ML estimates for real and hypothetical materials (not simulated directly).

[ML-r2SCAN] RbAg3SnBiP11 (P4mm): mean linear thermal expansion at 300 K = 13 ppm/K
[ML-r2SCAN] CsHoO2 (P63/mmc): mean linear thermal expansion at 300 K = 12 ppm/K
[ML-r2SCAN, quasi-harmonic to first order] HfZrTaIn (P-3m1): mean linear thermal expansion at 300 K by r2SCAN = 8 10⁻⁶/K
[ML-r2SCAN] GaB15Se16 (Cm): mean linear thermal expansion at 300 K = 8 ppm/K
[ML-r2SCAN] CaCl4O11 (P6322): mean linear thermal expansion at 300 K = 27 ppm/K
[ML-r2SCAN] Ca2MnO4 (dicalcium manganate) (Pbam): mean linear thermal expansion at 300 K = 10 ppm/K
[ML-r2SCAN, quasi-harmonic to first order] BaFeO3 (Pm-3m): mean linear thermal expansion at 300 K by r2SCAN = 17 10⁻⁶/K
[ML-r2SCAN] C15b-type YbCu4In: mean linear thermal expansion at 300 K = 16 ppm/K